These calculated values have been blurred a little, so none is exact

zinc-blende CdTe, In_i in charge state +3
functional: approximate HSE06
remark: In r2SCAN a form with the displaced host atom further from the guest, or the host further rearranged, lies up to 0.6 eV below the lowest compact form
migration barrier (in all three dimensions): 1.23 eV

WS2 (P63/mmc), nitrogen migration by the vacancy mechanism, bulk 2H, on S's site, paired with a vacancy of S, charge -1
functional: approximate HSE06
diffusion barrier (within the (0 0 1) plane): 3.27 eV

BAs (F-43m), interstitially diffusing Mn in the 0 charge state, zinc-blende, unpaired electrons: 3
functional: approximate r2SCAN
migration barrier (in all three dimensions): 1.35 eV

SnO2 (P42/mnm), interstitial tantalum diffusion, rutile, charge +3
functional: approximate r2SCAN
remark: At the lowest form or the saddle a carrier is only weakly bound, and spreads over much of the supercell
migration barrier (within the (0 0 1) plane): 2.13 eV

HfO2 (Pca21), Zr on Hf moving with a neighbouring V_Hf [-4], polar orthorhombic
functional: approximate r2SCAN
remark: The r2SCAN search in 96 sites also met a path whose top is at only about 2.3 eV
long-range migration barrier (within the (0 1 0) plane): 2.94 eV

SiC (P63mc), Sn_Si with a neighbouring V_Si with charge 0, 4H, unpaired electrons: 2
functional: approximate HSE06
diffusion barrier (within the (0 0 1) plane): 6.41 eV

BeO, Ta interstitial, q = +5, wurtzite
functional: approximate HSE06
remark: r2SCAN's barrier changed by +0.32 eV from the smaller supercell to the larger, so it may not be converged in the cell's size; In r2SCAN another form that isn't compact lies up to 0.2 eV below the one that the barrier counts from
migration energy (within the (0 0 1) plane): 2.03 eV

TaC (Fm-3m), Ni migration by the vacancy mechanism, rock-salt, on Ta's site, paired with a vacancy of Ta
functional: approximate r2SCAN
migration enthalpy (in all three dimensions): 4.06 eV

bulk 2H-WSe2, H interstitial [+1]
functional: approximate r2SCAN
diffusion barrier (within the (0 0 1) plane): 1.55 eV

InGaAs2, interstitial Zn atoms with charge +2, ordered zinc-blende
functional: approximate r2SCAN
diffusion barrier (within the (0 0 1) plane): 0.79 eV

TiN (Fm-3m), Al migration by the vacancy mechanism, rock-salt, on Ti's site, paired with a vacancy of Ti
functional: approximate r2SCAN
remark: The lowest form has the vacancy as far from the guest as the definition allows, so they may repel, and be kept together only by the definition
long-range migration barrier (in all three dimensions): 3.73 eV

Cu2O (Pn-3m), 0 state of He(i), cuprite
functional: approximate r2SCAN
kinetic barrier to long-range diffusion (in all three dimensions): 0.17 eV